# Properties predicted by machine learning for possibly hypothetical materials (not first-principles results)

At the ML-r2SCAN+rVV10 level, the PdAsS bilayer (remark: this method failed a lab check) shows an ideal work of separation of 0.458 J/m2.